| compound | symmetry | system | functional | remark | result |
|---|---|---|---|---|---|
| Mo3Mn | Pm-3n, No. 223 | - | ML-r2SCAN, quasi-harmonic to first order | - | r2SCAN-calculated average linear thermal expansivity at T = 300 K 6.6 ×10⁻⁶ K⁻¹ |
| (111)-oriented β-cobalt metal surface | - | - | ML-r2SCAN+rVV10 | - | surface energy σ 2.64 J/m^2 |
| Sr3Fe2O5 | Immm, No. 71 | - | ML-HSE06 | - | high-frequency relative permittivity 4.38 |
| (041)-oriented La4Mn3CrSi4B12 surface | C222, No. 21 | - | ML-r²SCAN | - | surface energy σ 1.60 J/m^2 |
| Nb2PdSe6 | Cmc2_1, No. 36 | - | ML-r²SCAN | - | bare plasma frequency ωpl 1.40 eV |
| Sr2SmMgN3 | C2/m, No. 12 | - | ML-r²SCAN | - | low-frequency dielectric constant 26.4 |
| Zn (0001)/SiC (110) (zinc blende type) interface | - | - | ML-r2SCAN+rVV10 with HSE06 band edges | - | n-SBH 0.56 eV |
| barium tantalum oxide glass (Ba0.76Ta0.24O1.36) | - | - | ML-r2SCAN with HSE06's shift | a learned potential made the glass; this method failed a lab check | predicted Tauc-plot optical bandgap 4.53 eV |
| (001)-oriented Sc5Ni2Ag surface | I4/mcm, No. 140 | - | ML-r²SCAN | - | work function 3.64 eV |
| Ag2SiSeS2 | Imm2, No. 44 | bismuth-for-silicon substitution | ML-HSE06 | further charges may be stable | acceptor ionization energy (0/-1) 0.65 eV |
| nickel | - | dilute solid solution of germanium | ML-r²SCAN | - | E_sol relative to the pure solute element -0.78 eV |
| KMnZnGa4 | Cm | - | ML-r²SCAN | - | bulk elastic modulus 40.2 GPa |